Surrogate-model predictions

Q: What does estimated r²SCAN+rVV10 give for LiTl(100) on MoP(101̄1)?
A: The work of separation is 2.03 J/m².